{"formula": "Mg6Ag2Sc", "sg": "Immm", "xc": "ML-r²SCAN", "minimum unscreened ħω_p over polarizations [eV]": 3.85}